Read every value below as a machine-learned estimate of what the stated method would give, not as a calculation or measurement. Some random noise has been added.

For the work of adhesion (energy per area to part the interface into relaxed surfaces, leaving the impurity where the energy is lower) for Mo-terminated Mo3Si(110) (A15 structure) covered first with 1.1e15 atoms/cm² of hydrogen and then with TiN(001) (remark: this method has passed no lab check, and failed one on pairs that react), the ML-r²SCAN+rVV10 value is 1.7 J/m².
Note that the ML-DFT (r2SCAN) relaxed work of separation for SiO2(0001) (quartz structure) coated with Rh(001), with sulfur at a coverage of 0.87 ML at the boundary (remark: not checked against measurements) is 0.1 J/m².
Property: relaxed separation work (lower of the values for leaving the impurity on the film or on the substrate); system: CeO2(111) (fluorite structure) coated with Pt(111), with a sheet density of 2.2e14 chlorine atoms per cm² at the boundary (remark: this method failed a lab check: a work of adhesion's change between two substrates); ML-r²SCAN+rVV10 value: 0.29 J/m².
The ML-r²SCAN+rVV10 functional places the relaxed work of separation for the Cr(110)/NaTaO3(001) (orthorhombic perovskite structure) interface after the addition of chlorine at a dose of 3.9e14 cm^-2 (remark: this method failed a lab check: a work of adhesion's change between two substrates) at about 0.7 J/m².
Using ML-DFT (r2SCAN), we find that the relaxed film-substrate work of separation for an overlayer of Ta(110) on ZrO2(001) (tetragonal zirconia structure) with oxygen at 0.60 monolayer coverage at the buried interface (remark: not checked against measurements) is about 1.0 J/m².
For a system consisting of the In(101)/Al-terminated LiAlO2(101) (γ-LiAlO2 structure) boundary decorated with a sheet density of 3.6e14 silicon atoms per cm² (remark: not checked against measurements), the ML-DFT (r2SCAN) work of separation after relaxation is about 0.9 J/m².
Within the ML-DFT (r2SCAN) approximation, the impurity-modified work of separation for the Os(0001)-on-Ga2O3(100) (β-gallia structure) interface carrying 1.2e15 boron atoms per square centimetre (remark: not checked against measurements) takes the value about 1.46 J/m².
What does ML-r²SCAN+rVV10 give for the relaxed work of separation of Pt(111) on In2O3(11-20) (corundum structure) with 3.3 hydrogen atoms per square nanometre trapped beneath the film (remark: this method failed a lab check: a work of adhesion's change between two substrates)? 1.22 J/m².
ML-r²SCAN+rVV10 relaxed separation work (lower of the values for leaving the impurity on the film or on the substrate) for the Pt(001)/Si2N2O(110) (sinoite structure) junction incorporating 1.2e15 atoms/cm² of sulfur (remark: this method failed its lab check): about 0.74 J/m².
Property: relaxed separation work (lower of the values for leaving the impurity on the film or on the substrate); system: Bi(0001)/TiSi2(010) (C49 structure) with 5.3e14 carbon atoms per square centimetre between film and substrate (remark: not checked against measurements); ML-DFT (r2SCAN) value: about 0.4 J/m².
Checked the ML-DFT (r2SCAN) work of separation after relaxation for Sc(0001) in contact with TaN-terminated Ta2N(11-21) (ε-Fe2N structure) across an interface containing an amount of fluorine equivalent to 0.55 ML (remark: not checked against measurements) and got 2.5 J/m².
Next is the Ag(111)/Ni2B(112) (CuAl2 structure) interface after the addition of nitrogen at an areal density of 8.5 nm^-2 (remark: not checked against measurements), where ML-DFT (r2SCAN) puts the relaxed separation energy per unit area at 0.9 J/m².
As for Ru(0001) on MgGa2O4(001) (spinel structure) with hydrogen at an areal density of 13.0 nm^-2 trapped beneath the film (remark: not checked against measurements), the relaxed interfacial work of separation with ML-DFT (r2SCAN) comes out at about 0.1 J/m².
The ML-DFT (r2SCAN) number for the relaxed work of separation (impurity left on the energetically preferred surface) of Rh(001) in contact with HfO2(-111) (baddeleyite structure) across an interface containing nitrogen at 11.5 atoms per nm² (remark: not checked against measurements) is 0.4 J/m².
This section concerns an interface holding nitrogen at 10.7 atoms per nm² between Pb(111) and V-terminated V2AlC(0001) (211 MAX structure) (remark: not checked against measurements), whose relaxed work of adhesion in ML-DFT (r2SCAN) is 0.9 J/m².
